Estimates, from a fitted model

Columns: ML-estimated unit-cell parameter c [Å]; ML-estimated total thermal conductivity [W/(m K)]; ML-estimated volume per atom [Å³]; ML-estimated elastic modulus E [GPa]; ML-estimated Debye temperature [kelvin]
hexagonal Ag2Ba3C3F2O9 (P6_3/mmc) | 10.8 0.96 14.49 60 281
rhombohedral Bi1.4Se3Sb0.6 (R-3m) | 37.5 0.90 27.9 51 184
La2Pd0.9Pt0.1O4 (I4/mmm) | 12.5 3.07 14.84 157 371
CoSiV3O11 (R-3c) | 9.4 2.66 13.06 107 473
tetragonal B2Ga5GeMg2 (P4/mbm) | 7.3 17.1 16.18 107 340
tetragonal Bi2ClCoO4 (P4/mmm) | 8.6 1.86 16.03 73 243
rhombohedral O6Sc2Sr3 (R-3c) | 24.8 2.46 14.65 158 441
rhombohedral Mo3O12Ta2 (R-3c) | 10.0 5.01 15.11 108 331
hexagonal AlNd3NiSe7 (P6_3) | 5.8 0.88 24.0 74 240
tetragonal europium(II) sulfate (EuSO4) (I4_1/amd) | 8.2 4.78 12.79 97 367
tetragonal Ge2Mn (I4/mcm) | 5.1 10.8 14.99 152 389
rhombohedral Ca4Mn3O12Ta (R-3m) | 16.1 2.17 11.11 210 549
tetragonal CoGe4Mn2 (I4_1/amd) | 8.8 8.7 14.52 162 388
hexagonal GeS4W (P6_3/mmc) | 14.5 11.2 20.5 64 246
AsRhO4 (P42/mnm) | 6.3 13.5 10.15 231 531
hexagonal Ce2Ge3Ni (P6/mmm) | 6.2 3.69 21.3 121 288
tetragonal Mn12P (I4/mmm) | 4.44 5.7 12.31 198 451
tetragonal H2O5Sr3Yb2 (I4/mmm) | 14.8 2.35 14.44 122 349
tetragonal Er2O7Se2 (P4_1) | 7.9 2.31 13.87 99 331
tetragonal PrSiTi (P4/nmm) | 7.9 3.82 21.8 108 318
tetragonal ErO3.9S0.1V (I4_1/amd) | 6.5 6.0 12.83 145 425
tetragonal SCo0.898Ni0.9428Fe0.0292As2 (I4/mmm) | 9.1 8.8 14.76 160 351
trigonal Sn0.83V0.155Se0.1S1.9 (P-3m1) | 10.5 1.74 22.9 47.7 231
hexagonal BLuPd2 (P6_222) | 7.5 19.6 14.95 139 260
tetragonal CdHI (P4/nmm) | 8.7 1.09 25.8 18.6 125
tetragonal B2Hf3Pd5 (P4/mbm) | 4.08 12.9 14.48 163 266
rhombohedral BaCuO9Ti3Zn (R-3) | 13.3 1.81 11.59 158 458
rhombohedral BaFeHfO12P3 (R-3) | 19.3 2.96 13.63 115 437
Gd2CoSc4Ge2 (I4/mmm) | 6.6 2.84 21.8 103 295
rhombohedral K3S3Tb (R3m) | 13.4 1.54 29.5 36.2 240
hexagonal BiErRh (P-62m) | 4.45 6.2 21.8 107 200
RbKSe (P4/nmm) | 8.3 1.40 38.0 20.2 168